Surrogate-model predictions

surrogate HSE06 predicts that a complex of F on the O site and an extra, interstitial Co atom in tetragonal SrTiO3 has a pair binding energy (F_O(+1) + Co_i(+3) → F_O–Co_i(+4)) of -0.14 eV.